Surrogate-model predictions for known or invented materials (not simulated directly)

When a barium zincate (10-10) (P3_121)/copper gallium diselenide (101) (I-42d) heterostructure, fit 3 is calculated with ML-r2SCAN+rVV10 with HSE06 band edges, the valence offset (film less substrate) is -1.7 eV.
When monoclinic Ni3Y3Ge (C2/m, no. 12) is calculated with ML-r²SCAN, the predicted band gap is 0.0 eV.
We ran ML-r²SCAN on the interface between ReZr and a-SiO2 (remark: a learned potential made the glass) and found that its unrelaxed work of separation is 2.6 J/m².
When a stack with a mixed oxide of phosphorus (50%) and scandium (50%) between amorphous SiO2 and amorphous HfO2 is calculated with ML-r²SCAN (remark: a learned potential made the glass; this method failed a lab check; the HfO2 is largely crystalline), the threshold shift is -0.28 V.
We ran ML-r2SCAN+rVV10 on trigonal Cs2Ti (P-31m, no. 162) and found that its shear modulus is 4.3 GPa.
When single-layer tin monosulfide contacted by zinc (10-10) is calculated with ML-r2SCAN+rVV10 with HSE06 band edges (remark: this method failed a lab check), the electron barrier is 0.9 eV.
We ran ML-r2SCAN+rVV10 with HSE06 band edges on single-layer WSSe (Se side down) contacted by palladium (100) (remark: this method failed a lab check) and found that its electron barrier is 1.2 eV.
We ran ML-r²SCAN on trigonal Ti5Mn2O3 (0001) (P3m1, no. 156) and found that its surface energy is 1.4 J/m².
We ran ML-r²SCAN on monoclinic Ti2KNa5O7 (P2_1, no. 4) (temperature: 300) and found that its mean lattice thermal conductivity with one isotope of each element at 300 K by the Boltzmann equation in r2SCAN is 1.6 W/(m K).
We ran ML-r2SCAN+rVV10 with HSE06 band edges on rhodium (111) on a corundum-type gallium oxide (0001) substrate and found that its electron barrier is 2.1 eV.
When monoclinic K4P2O6·4H2O (010) (Cc, no. 9) (from the bulk band edges) is calculated with ML-HSE06, the ionization potential is 6.1 eV.
We ran ML-r2SCAN+rVV10 on tetragonal PbTl4Se3 (P4/ncc, no. 130) and found that its hole mass is 0.27 m_e.
When the In0.3125Ga0.6875As0.5625P0.4375/InAs0.625P0.375 heterojunction (substrate: InP(110)) is calculated with ML-HSE06 + SOC (remark: this method failed a lab check), the hole barrier from the first layer into the second is 0.0 eV.
When monoclinic BaNaKO2 (P2_1/m, no. 11) is calculated with ML-r2SCAN+rVV10, the formation energy is -1.9 eV per atom.
We ran ML-r2SCAN+rVV10 with HSE06 band edges on a HfW2 (100) (Fd-3m)/silicon nitride (0001) (P6_3/m) Schottky contact (remark: this method failed a lab check) and found that its electron barrier is 3.6 eV.
When orthorhombic Cr3GaO8 (Cmc2_1, no. 36) is calculated with ML-r2SCAN+U, the bulk modulus is 140 GPa.